Estimates for ideal, clean interfaces

compound; method; ideal work of separation (W_sep) [J m⁻²]
cubic CoSi₂(110)/B2 VTc(110); surrogate r²SCAN+rVV10; 4.82
P4mm BaTiO3(110) on P-4m2 Si3Ge(110) [diamond structure (100)]; surrogate r²SCAN+rVV10; 1.47